A fitted model's guesses for materials that may not exist

Ru(0001) bonded to TaSi$_2$(0001) (C40 type)
functional: ML-r2SCAN+rVV10
remark: this method failed a lab check
interface separation energy: 5.45 J/m2

RhCo$_4$Sc$_5$ (I-43m)
functional: ML-DFT (r2SCAN)
G: 62 GPa